Machine-learning estimates, not calculations

- zinc monoxide, (C_i + Y_Zn) complex: surrogate HSE06 Eb for Y_Zn⁺ + C_i⁺ -> (Y_Zn-C_i)²⁺ (energy released on pairing) -0.39 eV
- gallium monoarsenide, (Si_Ga + Hf_Ga) complex: surrogate HSE06 (remark: shallow levels aren't counted) (+/2+) double donor level above the valence band 1.32 eV
- cadmium(II) telluride, vacancy-assisted diffusion of substitutional selenium on tellurium sites, neutral charge state: ML-HSE06 migration barrier 1.69 eV
- wurtzite beryllium monoxide, interstitial phosphorus diffusion, 3+ charge state: surrogate r2SCAN migration barrier 2.15 eV
- beta-gallium sesquioxide in C2/m, no. 12, (H_i + Cu_Ga) complex: ML-predicted HSE06 Eb for Cu_Ga⁰ + H_i⁺ -> (Cu_Ga-H_i)⁺ (energy released on pairing) 0.5 eV
- gallium(III) antimonide, (H_i + Hf_Ga) complex: ML-HSE06 Eb for Hf_Ga⁺ + H_i⁺ -> (Hf_Ga-H_i)²⁺ (energy released on pairing) -0.08 eV
- cubic diindium trioxide, (Li_In + Al_In) complex: ML-HSE06 Eb for neutral defects (energy released on pairing) 0.38 eV
- α-aluminum(III) oxide, (Se_O + In_Al) complex: surrogate HSE06 (remark: shallow levels aren't counted) (2-/0) transition level below the conduction band 0.68 eV
- 4H-carborundum in P6_3mc, no. 186, (Mn_i + Cl_C) complex: estimated HSE06 Eb for Cl_C⁺ + Mn_i⁰ -> (Cl_C-Mn_i)⁺ (energy released on pairing) 1.24 eV
- rutile germanium(IV) oxide, interstitial lutetium diffusion, 3+ charge state: ML-predicted r2SCAN migration barrier 1.54 eV
- α-quartz silicon(IV) oxide in P3_221, no. 154, (O_i + K_i) complex: ML-HSE06 (remark: shallow levels aren't counted) (-/0) acceptor level below the conduction band 4.53 eV
- monoclinic zirconium(IV) oxide, (v_Zr + Ca_Zr) complex: ML-estimated HSE06 (remark: shallow levels aren't counted) (2-/0) transition level above the valence band 1.53 eV
- Y2O3 in Ia-3, N migration by the interstitial mechanism, bixbyite, charge +3: ML-predicted HSE06 migration barrier 1.41 eV
- fluorite-type calcium difluoride, vacancy-assisted diffusion of substitutional sulfur on fluorine sites, 2+ charge state: ML-HSE06 migration barrier 1.71 eV
- rutile TiO2 in P42/mnm, Nb on Ti's site next to interstitial C: ML-HSE06 Eb for neutral defects (energy released on pairing) 0.48 eV
- monoclinic hafnium(IV) oxide, (Li_i + v_O) complex: estimated HSE06 (remark: shallow levels aren't counted) (+/3+) transition level above the valence band 3.4 eV
- diamond-cubic Ge in Fd-3m, interstitial Co next to interstitial Li: estimated HSE06 Eb for Co_i⁺ + Li_i⁺ + 2 e⁻ -> (Co_i-Li_i)⁰ (energy released on pairing) 0.02 eV
- rutile tin(IV) oxide in P4_2/mnm, no. 136, (Fe_i + Ta_Sn) complex: ML-HSE06 Eb for Ta_Sn⁺ + Fe_i²⁺ -> (Ta_Sn-Fe_i)³⁺ (energy released on pairing) -0.57 eV
- hexagonal lanthanum sesquioxide in P-3m1, no. 164, (In_La + C_O) complex: ML-estimated HSE06 Eb for C_O⁴⁺ + In_La⁰ -> (C_O-In_La)⁴⁺ (energy released on pairing) 1.34 eV
- ordered zinc-blende Si0.5Ge0.5, interstitial silver diffusion, neutral charge state: ML-predicted HSE06 migration barrier 0.55 eV
- ZrSiO4 in I41/amd, vanadium migration by the interstitial mechanism, zircon-type, charge +2: surrogate HSE06 migration barrier 0.92 eV
- wurtzite GaN in P63mc, C on Ga's site next to Cu on Ga's site: ML-estimated HSE06 (remark: shallow levels aren't counted) (0/+) donor level above the valence band 0.68 eV
- aluminium nitride, (v_N + Re_Al) complex: ML-HSE06 Eb for Re_Al²⁺ + v_N²⁺ -> (Re_Al-v_N)⁴⁺ (energy released on pairing) -1.49 eV
- 2H-tungsten(IV) selenide, (O_Se + Ga_Se) complex: surrogate HSE06 (remark: shallow levels aren't counted) (0/+) donor level above the valence band 0.1 eV
- 2H-tungsten(IV) sulfide, (La_W + Be_W) complex: ML-predicted HSE06 Eb for Be_W⁰ + La_W⁰ -> (Be_W-La_W)⁰ (energy released on pairing) 2.01 eV
- monoclinic ordered Hf0.5Zr0.5O2 in Pc, no. 7, (Sc_Hf + Mn_Zr) complex, an ordered alloy: ML-estimated HSE06 Eb for Mn_Zr⁺ + Sc_Hf⁻ -> (Mn_Zr-Sc_Hf)⁰ (energy released on pairing) 0.31 eV
- Si2N2O in Cmc21, Cu on Si's site next to interstitial C: surrogate HSE06 (remark: shallow levels aren't counted) (2-/-) double acceptor level above the valence band 3.62 eV
- zinc monoselenide, (Li_Zn + Li_Zn) complex: surrogate HSE06 Eb for Li_Zn⁻ + Li_Zn⁻ -> (Li_Zn-Li_Zn)²⁻ (energy released on pairing) -0.43 eV
- CuAu-I ordered In0.5Ga0.5As in P-4m2, no. 115, (O_i + Y_Ga) complex, an ordered alloy: surrogate HSE06 Eb for neutral defects (energy released on pairing) 0.29 eV
- HfSiO4 in I41/amd, Al on Hf's site next to Re on Si's site: ML-estimated HSE06 Eb for Al_Hf⁻ + Re_Si⁰ -> (Al_Hf-Re_Si)⁻ (energy released on pairing) 0.44 eV
- elemental silicon, (Cr_i + Pd_Si) complex: estimated HSE06 (remark: shallow levels aren't counted) (0/+) donor level above the valence band 0.36 eV
- Cu2O in Pn-3m, interstitial Cr next to interstitial Ni: ML-HSE06 Eb for Fermi level in the middle of the gap (energy released on pairing) 0.35 eV